# Machine-learning estimates for possibly hypothetical materials (not calculations)

When an As interstitial (As_i) in ZnSiAs2 [I-42d, #122] is calculated with ML-DFT-HSE06 (remark: further charges may be stable), the acceptor ionization energy (0/-) is 1.07 eV.
We ran ML-DD-RSH-CAM on F at the O position (F_O) in CaO2 [C2/c, #15] (remark: further charges may be stable) and found that its acceptor ionization energy (0/-) is 3.24 eV.
When an I-on-O antisite defect (I_O) in Zn5I2O12 [R3, #146] is calculated with ML-DFT-HSE06 (remark: further charges may be stable), the acceptor ionization energy (0/-) is 2.46 eV.
We ran ML-r2SCAN with HSE06 band edges on Mg on Ga's site in Cu2GaAlSe2Te2 [C2] (remark: further charges may be stable) and found that its acceptor ionization energy (0/-) is 0.03 eV.